Properties predicted by machine learning:

| crystal | symmetry | system | method | surface energy [J/m²] |
|---|---|---|---|---|
| InO₃Ti | P2₁/c, #14 | (11-1)-oriented surface | ML-r²SCAN | 0.84 |
| ScZn2Al | Cmcm | (010) surface | ML-r²SCAN | 1.29 |
| C₂CoScY | C2/m, #12 | (001)-oriented surface | ML-r²SCAN | 1.47 |
| PtRh₂Te₆ | C2/m, #12 | (31-1)-oriented surface | ML-r2SCAN+rVV10 | 0.68 |